Machine-learning estimates, not calculations

{"compound": "α-gallium nitride", "system": "Fe–Co defect pair (Fe_Ga–Co_i)", "method": "estimated HSE06", "E_bind (> 0 is attractive) for Fermi energy at the conduction band edge [eV]": 1.07}
{"compound": "rutile tin dioxide", "system": "defect pair of a substitutional Zr impurity at the Sn site and vanadium at an interstitial site", "method": "surrogate HSE06", "remark": "shallow levels aren't counted", "E(+/0) - E_VBM [eV]": 2.8}
{"compound": "zircon-type ZrSiO4", "system": "C–Hf defect pair (CSi–HfSi)", "method": "ML-predicted HSE06", "E_bind (> 0 is attractive) for Fermi energy at mid-gap [eV]": 0.41}
{"compound": "MgO", "space_group": "Fm-3m", "system": "Ca on Mg's site next to Nb on Mg's site", "method": "ML-predicted HSE06", "E_bind (> 0 is attractive) for (Ca_Mg–Nb_Mg)³⁺ formed from Ca_Mg⁰ + Nb_Mg³⁺ [eV]": 0.02}